Machine-learning estimates for known or invented materials (not first-principles results)

With ML-DFT (r2SCAN), we obtain for Zn₅Ni₁₂Pt₁₀Rh₃ in P4/mmm a longitudinal sound speed of 4.88 km/s.